Estimated by a model fitted to DFT

| compound | functional | remark | work of separation [J/m²] |
|---|---|---|---|
| tetragonal TiAl (101) grown on monoclinic Cu₂SiS₃ (010) | ML-r²SCAN+rVV10 | this method failed a lab check: work of separation | 2.1 |
| monoclinic BiO₂ (100) grown on monoclinic ZrSe₃ (001) | ML-r²SCAN+rVV10 | - | 0.2 |